ML estimates (not simulated directly).

ML-r2SCAN gives a neutral S vacancy in Ca₄Na₄Si₂S₅ (P-3m1, trigonal) (S-rich) a ΔE_f of 5.14 eV. ML-r2SCAN predicts that Hf4GaAlC2 (P-6m2) has a shear modulus of elasticity of 113 GPa. ML-r²SCAN+rVV10 gives Ag₂Rb₄SbP (Amm2, orthorhombic) a m_e* of 0.41 m₀. ML-HSE06 predicts that Sr₁₀As₂Te₇ (Cmc2₁, orthorhombic) has a predicted E_g of 1.86 eV. ML-r²SCAN+rVV10 predicts that the LiCs₂As (10-10) surface (P6₃/mmc, hexagonal) has an ionisation energy of 1.84 eV. ML-HSE06+SOC predicts that the Si–Ge₀.₅₃₁₂₅Si₀.₄₆₈₇₅ heterointerface grown on Si₀.₂₁₈₇₅Ge₀.₇₈₁₂₅(110) (remark: this method failed a lab check) has a conduction-band offset (Si₀.₄₆₈₇₅Ge₀.₅₃₁₂₅ minus Si) of 0.33 eV. ML-r²SCAN+U predicts that SmAlSnF10 (P21/c) (remark: 4f levels left out) has a predicted E_g of 6.40 eV. ML-r²SCAN+rVV10 with HSE06 band edges predicts that P-4m2 HgCdTe2(001) [zincblende (100)] on R-3m Bi2Te2S(0001) has a valence-band offset (HgCdTe₂ minus Bi₂Te₂S) of 0.49 eV.